Surrogate-model predictions

Q: What does ML-estimated r2SCAN+rVV10 give for the Pm3̄m Sr₃SnO(110)/Fm3̄m Cu(110) interface?
A: The W_sep is 1.39 J/m².